Machine-learning estimates for materials that may not exist:

When the (001) tetragonal Rh₂TiAl surface [I4/mmm, No. 139] is calculated with ML-r²SCAN+rVV10, the E_vac − E_F is 4.1 eV.